Predictions of a model fitted to DFT for known or invented materials

## K3NbO(HF2)F5 (C2/c)
ML-HSE results
estimated minimum direct energy gap: 6.46 eV